Estimated by a model fitted to DFT

When the Pd(001)/GaN(11−20) interface is calculated with estimated r²SCAN+rVV10 (remark: this method failed its lab check), the reversible work per unit area to separate the interface into two free surfaces is 2.3 J m-2. We ran estimated r²SCAN+rVV10 on trigonal TiTe2(0001)/orthorhombic MoGe2(101) and found that its work per unit area to separate the interface into two free surfaces is 0.9 J m-2. When hexagonal V2GaC(0001)/tetragonal Zr3GeO8(101) is calculated with estimated r²SCAN+rVV10 (remark: this method failed a lab check: work of separation), the work per unit area to separate the interface into two free surfaces is 2.9 J m-2. We ran estimated r²SCAN+rVV10 on cubic YH2(110)/hexagonal LaGa2(10-11) and found that its work per unit area to separate the interface into two free surfaces is 1.4 J m-2. We ran estimated r²SCAN+rVV10 on Pm-3m Ba3SnO(100) on F-43m GaSb(100) (remark: this method failed a lab check: work of separation) and found that its work per unit area to separate the interface into two free surfaces is 1.4 J m-2. We ran estimated r²SCAN+rVV10 on tetragonal WSi2(110)/cubic ScAl3(110) and found that its work per unit area to separate the interface into two free surfaces is 3 J m-2. When orthorhombic Ru5Si3(010)/cubic Ni(100) is calculated with estimated r²SCAN+rVV10, the work per unit area to separate the interface into two free surfaces is 4.3 J m-2. When orthorhombic Na2PtO2(001)/orthorhombic Bi2S3(100) is calculated with estimated r²SCAN+rVV10, the work per unit area to separate the interface into two free surfaces is 0.4 J m-2. When rhombohedral Bi(0001)/cubic LaRh2(111) is calculated with estimated r²SCAN+rVV10, the work per unit area to separate the interface into two free surfaces is 2.1 J m-2. We ran estimated r²SCAN+rVV10 on orthorhombic Ru5Si3(010)/W(110) (Im-3m) and found that its work per unit area to separate the interface into two free surfaces is 5.1 J m-2. When the Al3Sc(111)/ZnWO4(010) interface is calculated with estimated r²SCAN+rVV10 (remark: this method failed a lab check: a work of adhesion's change between two substrates), the reversible work per unit area to separate the interface into two free surfaces is 1.3 J m-2. When cubic PdAs2(100)/orthorhombic NiFe2O4(100) [spinel (110)] is calculated with estimated r²SCAN+rVV10 (remark: this method failed a lab check: work of separation), the work per unit area to separate the interface into two free surfaces is 1.2 J m-2. We ran estimated r²SCAN+rVV10 on rhombohedral PtCoO2(0001)/cubic SrS(100) (remark: this method failed a lab check: work of separation) and found that its work per unit area to separate the interface into two free surfaces is 2.2 J m-2. When cubic Au(111)/cubic GaSb(110) is calculated with estimated r²SCAN+rVV10 (remark: this method failed a lab check: work of separation), the work per unit area to separate the interface into two free surfaces is 1.3 J m-2. When Fm-3m Ag(111) on Pca21 ZrO2(110) is calculated with estimated r²SCAN+rVV10 (remark: this method failed a lab check: work of separation), the work per unit area to separate the interface into two free surfaces is 0.9 J m-2. When tetragonal Sr2TiO4(110)/orthorhombic KCuO2(010) is calculated with estimated r²SCAN+rVV10, the work per unit area to separate the interface into two free surfaces is 0.3 J m-2. We ran estimated r²SCAN+rVV10 on cubic ScPt3(111)/cubic ZrO2(111) (remark: this method failed a lab check: work of separation) and found that its work per unit area to separate the interface into two free surfaces is 1.5 J m-2. We ran estimated r²SCAN+rVV10 on hexagonal Mg(0001)/hexagonal MoP(10-11) and found that its work per unit area to separate the interface into two free surfaces is 2.5 J m-2. We ran estimated r²SCAN+rVV10 on hexagonal ZrB2(10-11)/hexagonal TaSi2(10-11) and found that its work per unit area to separate the interface into two free surfaces is 3.5 J m-2. We ran estimated r²SCAN+rVV10 on tetragonal CuPN2(110)/rhombohedral RbLaO2(0001) and found that its work per unit area to separate the interface into two free surfaces is 0.5 J m-2. When cubic TiTc(110)/rhombohedral NaScO2(0001) is calculated with estimated r²SCAN+rVV10 (remark: this method failed a lab check: work of separation), the work per unit area to separate the interface into two free surfaces is 0.5 J m-2. When orthorhombic CoB(110)/cubic NbC(100) is calculated with estimated r²SCAN+rVV10, the work per unit area to separate the interface into two free surfaces is 2.9 J m-2. We ran estimated r²SCAN+rVV10 on rhombohedral SnSb2Te4(0001)/orthorhombic Bi2O2S(110) and found that its work per unit area to separate the interface into two free surfaces is 0.3 J m-2. We ran estimated r²SCAN+rVV10 on orthorhombic Cu3Al(001)/orthorhombic Ru5Si3(010) and found that its work per unit area to separate the interface into two free surfaces is 4.2 J m-2. We ran estimated r²SCAN+rVV10 on monoclinic TaSe3(10-1)/hexagonal BaAg5(0001) and found that its work per unit area to separate the interface into two free surfaces is 1.1 J m-2. We ran estimated r²SCAN+rVV10 on rhombohedral Bi4Se3(0001)/hexagonal ZnS(10-10) [4H polytype] (remark: this method failed a lab check: work of separation) and found that its work per unit area to separate the interface into two free surfaces is 0.3 J m-2. We ran estimated r²SCAN+rVV10 on cubic La(110)/cubic LaMg3(110) and found that its work per unit area to separate the interface into two free surfaces is 1.7 J m-2. When tetragonal MgGeAs2(110)/orthorhombic KCuO2(010) is calculated with estimated r²SCAN+rVV10, the work per unit area to separate the interface into two free surfaces is 0.2 J m-2. When tetragonal W5Si3(110)/cubic TiNiSn(110) is calculated with estimated r²SCAN+rVV10 (remark: this method failed a lab check: work of separation), the work per unit area to separate the interface into two free surfaces is 3.8 J m-2. We ran estimated r²SCAN+rVV10 on cubic Rb2PbCl6(110)/cubic LiI(110) and found that its work per unit area to separate the interface into two free surfaces is 0.2 J m-2. We ran estimated r²SCAN+rVV10 on the La(111)/Ti-terminated Ti3SiC2(0001) interface (remark: this method has passed no lab check, and failed one on pairs that react) and found that its reversible work per unit area to separate the interface into two free surfaces is 2.6 J m-2. We ran estimated r²SCAN+rVV10 on P-62m TaN(10-11) on Pna21 MgSiN2(010) (remark: this method failed a lab check: work of separation) and found that its work per unit area to separate the interface into two free surfaces is 2.2 J m-2.